Estimates for ideal, clean interfaces

Formula & Functional & Remark & Result \\
\hline
monoclinic HfTe3(001)/orthorhombic Ti6Ge5(011) junction & surrogate r2SCAN+rVV10 & - & interface separation energy 1.9 J/m² \\
Heusler Co2FeGa(111)/trigonal BiPO4(0001) junction & surrogate r2SCAN+rVV10 & this method failed a lab check: work of separation & interface separation energy 1.5 J/m² \\
rock-salt KF(100)/c-BN(110) junction & surrogate r2SCAN+rVV10 & - & interface separation energy 0.7 J/m² \\
tetragonal Ta2Ni(101)/L10 NbIr(110) junction & surrogate r2SCAN+rVV10 & - & interface separation energy 5.3 J/m² \\
Fm-3m VN(100) on Fm-3m SnTe(110) & surrogate r2SCAN+rVV10 & this method failed a lab check: work of separation & interface separation energy 0.7 J/m² \\
film of Cd(0001) on MgGa2O4(001) (spinel type) & surrogate r2SCAN+rVV10 & this method failed a lab check: a work of adhesion's change between two substrates & work of interfacial separation per unit area 0.5 J/m² \\
P42/mnm MoO2(100) on Pnma BiCuS2(001) & surrogate r2SCAN+rVV10 & this method failed a lab check: work of separation & interface separation energy 0.3 J/m² \\
C49 ZrSi2(001)/α-V2C(111) junction & surrogate r2SCAN+rVV10 & - & interface separation energy 3.6 J/m² \\
D022 NbGa3(001)/cubic HfB12(100) junction & surrogate r2SCAN+rVV10 & - & interface separation energy 3.4 J/m² \\
tetragonal NbAs(101)/cubic ZrN(100) junction & surrogate r2SCAN+rVV10 & - & interface separation energy 2 J/m² \\
hexagonal Ni3N(11-21)/tetragonal TeO2(100) junction & surrogate r2SCAN+rVV10 & this method failed a lab check: work of separation & interface separation energy 1.1 J/m² \\
cubic BeS(110)/orthorhombic Si2N2O(010) junction & surrogate r2SCAN+rVV10 & - & interface separation energy 1.9 J/m² \\
I41/amd Mg2NF(101) on P63/mmc MnTe(0001) & surrogate r2SCAN+rVV10 & - & interface separation energy 0.5 J/m² \\
film of CuZn(110) on K-terminated KMgF3(001) (cubic perovskite type) & surrogate r2SCAN+rVV10 & this method failed a lab check: a work of adhesion's change between two substrates & work of interfacial separation per unit area 0.3 J/m² \\
C2/c ZnSiO3(110) on Fm-3m Ar(111) & surrogate r2SCAN+rVV10 & - & interface separation energy 0.2 J/m² \\
orthorhombic AuSn4(010)/hexagonal HfB2(0001) junction & surrogate r2SCAN+rVV10 & - & interface separation energy 3.3 J/m² \\
hexagonal V2AlC(0001)/cubic FeCo(110) junction & surrogate r2SCAN+rVV10 & - & interface separation energy 5.4 J/m² \\
cubic KBr(110)/cubic NaF(100) junction & surrogate r2SCAN+rVV10 & - & interface separation energy 0.2 J/m² \\
fcc Co(110)/rhombohedral KPrS2(10-14) junction & surrogate r2SCAN+rVV10 & this method failed a lab check: work of separation & interface separation energy 1.3 J/m² \\
P21/c MoO2(10-1) on Pnma YScO3(110) & surrogate r2SCAN+rVV10 & this method failed a lab check: work of separation & interface separation energy 2 J/m² \\
hexagonal Ru(10-10)/Td-WTe2(001) junction & surrogate r2SCAN+rVV10 & - & interface separation energy 1.8 J/m² \\
P63/mmc V2AlC(0001) on I4/mcm Nb5Si3(110) & surrogate r2SCAN+rVV10 & - & interface separation energy 4.9 J/m² \\
hexagonal TiB2(10-12)/cubic RuAl(100) junction & surrogate r2SCAN+rVV10 & - & interface separation energy 6.6 J/m² \\
cubic LaRh2(110)/cubic HfN(100) junction & surrogate r2SCAN+rVV10 & - & interface separation energy 3.1 J/m² \\